Machine-learning estimates

Q: What does ML-r2SCAN+rVV10 and r2SCAN give for BaAl2GeSe2Te2 in C2?
A: The strongest infrared line is 332 cm-1.

Task: estimate the ML-r2SCAN+rVV10 result for the neutral Ge vacancy in GeSeS in Pmm2.
Answer: change of the net moment by a vacancy 0.001 μB